ML estimates for possibly hypothetical materials:

Crystal; Space group; Case; Method; Remark; Result
CsCeMo2O8; P-3m1; -; ML-r²SCAN+U; without LO-TO splitting; highest phonon wavenumber at q = 0 (without LO–TO splitting) 960 1/cm
Ca32Te21Se3S8; P21; -; ML-r²SCAN+rVV10; -; electron band mass 0.63 mₑ
diprotactinium pentoxide; Fm-3m; (100) surface plane; ML-r²SCAN; -; IP 6.65 eV
Rb2Sr3Li4Hg6Cl24; P2; -; an ML model of an optimally tuned hybrid with spin-orbit coupling; -; predicted E_g 5.00 eV
YMg (111)/TaN (11-20) [P-62m] stack; -; -; ML-r²SCAN+rVV10; this method failed a lab check; work per unit area to separate the interface into two free surfaces 3.36 J/m^2
Nb12Ni5Ge10; P1; -; ML-r²SCAN; -; formation enthalpy -0.49 eV per atom
AuAsO4; C2/c; point defect F_O; ML-HSE06; further charges may be stable; (0/-) defect level above the top of the valence band 2.95 eV
AgMg (110)/wolframite-structured MgWO4 (010); -; -; ML-r²SCAN+rVV10; this method failed a lab check; reversible work per unit area to separate the interface into two free surfaces 0.71 J/m^2
Li3TeCl; P2_1/m; -; ML-r²SCAN+rVV10; -; formation enthalpy -1.48 eV per atom
palladium; -; dilute P impurity; ML-r²SCAN; -; dissolution energy from the elemental solute -0.94 eV
Pt5Se4 (001) deposited on HgF2 (111); -; -; ML-r²SCAN+rVV10 with HSE06 band edges; this method failed a lab check; barrier height Φ_Bn -0.04 eV
Ca3ScCr3BiF24; R-3; -; ML-r²SCAN; -; effective mass of holes 24.6 mₑ